monoclinic Sr2P2Se6 (P21/c), single P ↔ Se site swap, charge: 0; ML-r2SCAN+rVV10; formation energy of a close antisite pair: 3.76 eV
orthorhombic InSeO3Cl (Pbca), single In ↔ Se site swap, charge: 0; ML-r2SCAN+U; formation energy of a close antisite pair: 2.63 eV